Surrogate-model predictions

We ran ML-estimated r2SCAN+rVV10 on AlB2-type ThNi2(0001) covered by CaCu5-type YCo5(0001) and found that its work of separation is 4.1 J/m².

We ran ML-estimated r2SCAN+rVV10 on P-62m Pt2Ge(10-10) on Im-3m V(110) and found that its work of separation is 5 J/m².

When La(111) on GeO2(110) (rutile structure) is calculated with ML-estimated r2SCAN+rVV10 (remark: this method failed a lab check: a work of adhesion's change between two substrates), the work of separation is 2.8 J/m².

When rhombohedral La4Ti3O12(0001) covered by rhombohedral Ba3As2O8(0001) is calculated with ML-estimated r2SCAN+rVV10, the work of separation is 1.5 J/m².

When cubic Mg3NF3(100) covered by B2 YAg(100) is calculated with ML-estimated r2SCAN+rVV10 (remark: this method failed a lab check: work of separation), the work of separation is 1.2 J/m².

When Nb(110) on Ta2Si(112) (CuAl2 structure) is calculated with ML-estimated r2SCAN+rVV10 (remark: this method has passed no lab check, and failed one on pairs that react), the work of separation is 4.4 J/m².

When C15 HfMo2(110) covered by hexagonal Mo2GaC(0001) is calculated with ML-estimated r2SCAN+rVV10, the work of separation is 5.1 J/m².

When F-43m YNiSb(110) on Fm-3m PrN(100) is calculated with ML-estimated r2SCAN+rVV10, the work of separation is 1.3 J/m².

When rhombohedral CaCO3(0001) covered by rhombohedral B(10-11) is calculated with ML-estimated r2SCAN+rVV10, the work of separation is 1.8 J/m².

When tetragonal BiOI(001) covered by orthorhombic CrB(111) is calculated with ML-estimated r2SCAN+rVV10 (remark: this method failed a lab check: work of separation), the work of separation is 0.5 J/m².

When a Ni(111)/cubic perovskite-type KMgF3(110) stack is calculated with ML-estimated r2SCAN+rVV10 (remark: this method failed a lab check: a work of adhesion's change between two substrates), the work of separation is 0.6 J/m².

When tetragonal MoSi2(110) covered by monoclinic Ni3Sn4(001) is calculated with ML-estimated r2SCAN+rVV10, the work of separation is 2.7 J/m².

When zinc-blende AlSb(110) covered by tetragonal XeF2(101) is calculated with ML-estimated r2SCAN+rVV10, the work of separation is 2.4 J/m².

When hexagonal FeSn(0001) covered by rhombohedral Pt2Te3(0001) is calculated with ML-estimated r2SCAN+rVV10, the work of separation is 1.1 J/m².

We ran ML-estimated r2SCAN+rVV10 on tetragonal MoSi2(001) covered by TaN(11-20) (P-62m) and found that its work of separation is 2.1 J/m².

We ran ML-estimated r2SCAN+rVV10 on cubic ZrOS(110) covered by cubic ScPtSb(110) and found that its work of separation is 1.2 J/m².